Surrogate-model predictions

HfO2 (space group Pca21), one Na atom in an interstitial position directly beside one Mg atom in place of a host Hf atom / ML-estimated HSE06 / complex binding energy, Mg_Hf(+1) + Na_i(+1) → Mg_Hf–Na_i(+2): 0.4 eV
4H-SiC (space group P63mc), Al in place of one Si atom beside substitutional Al on the C sublattice / surrogate HSE06 / binding energy (positive if they attract) (Al_C(-1) + Al_Si(-1) → Al_C–Al_Si(-2)): -0.89 eV
germanium, Sb substituting for Ge paired with a N interstitial / surrogate HSE06 (remark: shallow levels aren't counted) / +1/0 ionization level above the VBM: 0.19 eV
Si, Ag substitutional paired with a vanadium interstitial defect / surrogate hybrid DFT (HSE06) / binding energy Eb (energy released on pairing) for Ag_{Si}[−] + vanadium_{i}[0] → (Ag_{Si}-vanadium_{i})[−]: 1.91 eV
monoclinic ZrO2, Ba on Zr's site next to C on O's site / ML-predicted HSE06 (remark: shallow levels aren't counted) / transition level above valence band (+4/+2): 2.75 eV
sapphire (Al2O3), complex of Ca at an Al site and a Hf atom occupying an Al site / ML-estimated HSE06 / equilibrium binding energy at the valence band's top: -0.18 eV
bixbyite In2O3 (space group Ia-3), complex of nitrogen at an oxygen site and a Nb_In substitution / surrogate HSE06 / neutral complex dissociation energy: 2.02 eV
cubic Sc2O3, Ca_Sc-Sc_i complex / estimated HSE06 (remark: shallow levels aren't counted) / transition level above valence band (+2/+1): 4.54 eV
zinc-blende GaAs, C on As moving with a neighbouring V_As [0] / ML-estimated HSE06 / rate-limiting migration barrier: 2.48 eV
wurtzite GaN (space group P63mc), vacancy on the N site beside a P_Ga substitution / ML-HSE06 / complex binding energy for total charge -1: 2.03 eV
HfZrO4 (space group Pc), Cu at a Hf site next to substitutional Lu on the Zr sublattice, an ordered alloy / ML-predicted HSE06 / energy gain upon Cu_Hf(-2) + Lu_Zr(-1) → Cu_Hf–Lu_Zr(-3): -0.07 eV
B3 AlAs, P on As's site next to interstitial As / ML-estimated HSE06 / pair binding energy for a Fermi level at mid-gap: 0.45 eV
tetragonal SnO, N replacing an O atom paired with S on the O site / estimated HSE06 (remark: shallow levels aren't counted) / thermodynamic charge transition level (+1/0) from the valence band: 0.17 eV
β-Ga2O3 (space group C2/m), first-neighbour pair formed by Re on the Ga sublattice and the V_O defect / estimated HSE06 (remark: shallow levels aren't counted) / energy of the +5/+4 transition below the conduction band bottom: 3.15 eV
α-quartz SiO2 (space group P3221), 1NN complex of an extra C atom between lattice sites with the F_O substitutional defect / surrogate HSE06 (remark: shallow levels aren't counted) / energy of the +1/0 transition above the valence band top: 3.63 eV
wurtzite ZnO (space group P63mc), Ga_Zn substitution next to a Be interstitial / ML-estimated HSE06 / fixed-charge binding energy (q = +3): -1.09 eV
h-BN, one F atom in an interstitial position and Sc at a site normally held by B side by side / ML-predicted HSE06 / charge-neutral pair binding energy: 2 eV
hexagonal La2O3, substitutional Sr on the La site next to P at a site normally held by O / ML-HSE06 / energy released by the reaction P_O(+7) + Sr_La(-1) → P_O–Sr_La(+6): 1.42 eV
2H-MoS2 (space group P63/mmc), magnesium atom occupying a molybdenum site beside magnesium at a molybdenum site / surrogate HSE06 (remark: shallow levels aren't counted) / transition level above valence band (-1/-2): 0.68 eV
Nb (space group Im-3m), Cl_Nb with a neighbouring V_Nb, bcc / ML-predicted r2SCAN / activation energy for migration: 1.11 eV
InGaZnO4 (space group P2/m), Ba at a site normally held by Ga in the first coordination shell of Si occupying one Ga site, an ordered alloy / ML-predicted HSE06 / binding energy of the complex formed via Ba_Ga(0) + Si_Ga(+1) → Ba_Ga–Si_Ga(+1): 0.52 eV
zinc-blende CdTe, sulfur substituting for tellurium paired with substitutional tin on the cadmium sublattice / ML-HSE06 / Fermi-level-dependent binding energy at mid-gap: 0.09 eV
cuprite Cu2O, complex of an extra, interstitial Be atom and a K atom at an interstitial site / ML-predicted HSE06 / binding energy of the pair in charge state +2: -0.47 eV
rhombohedral LaAlO3, F_O-Cr_i pair / surrogate HSE06 (remark: shallow levels aren't counted) / +3/+2 ionization level above the VBM: 2.49 eV